Formula	Functional	Remark	Estimated optical gap E_opt from Tauc extrapolation [eV]
amorphous Si69Ti17Ba8B6 oxide	ML-r2SCAN with HSE06's shift	a learned potential made the glass; this method failed a lab check	4.75